Machine-learning estimates, not calculations

P63/mmc AlTi4N3(0001) on Pm-3n V3Sb(100) by ML-predicted r2SCAN+rVV10 → work of separation 3.84 J/m²